Estimates, from a fitted model

Columns: ML-estimated Young's modulus [gigapascals]; ML-estimated bulk modulus [gigapascals]; ML-estimated maximum zone-centre phonon frequency [cm^-1]
Li0.85Hf0.15Ho (Fm-3m) 38.3 34.9 277
La0.6Pr2.4GaN0.924O0.14 104 76 376
Pt0.11Cu0.89 148 158 249
Tm2MgSi2 155 85 353
Mn2NB2 339 203 992
Mg(FeGe)2 132 101 339
Ti2V3C4Sc 312 187 687
Br3Nb 34.1 21.4 307
In0.01Ge0.99Te (R3m) 53 36.2 136
Sc0.8Yb1.2Si2O7 198 157 1074
Y2CuIrO6 149 168 670
AlFe3N 327 215 634
Ba2Te (I4/mmm) 36.1 25.4 104
ZrHfMoC3 430 255 685
Gd0.13Ti0.87 109 88 257
Ho3CoSi3 166 102 369
Ba3Sn7Se6S11 41.8 28.9 342
Ta0.27Fe2.73 220 165 328
La0.15Gd0.85 50 34.6 119
Cs3H5NP3 (Pbca) 17.2 11.9 2397
CaCoSb2O7 175 139 776
B1.94Ni0.06O 194 104 1568
Cl0.8Br0.2 11.2 6.9 479
HoAl3C3 (P6_3/mmc) 295 162 799
Fe0.88Ni0.12 180 146 314
HfTi4C4O 413 234 729
Ho6MgP2O15 169 147 1016
Ba0.42Ni4Sb5.66Sn6.34 114 85 204
Re1.2Al0.8B 372 274 691
Tb2Tm3Ag3Ge2O13 125 123 768
Hf0.1FeNb0.9P 325 221 450
Ba8Pd2.1Ge43.9 69 56 261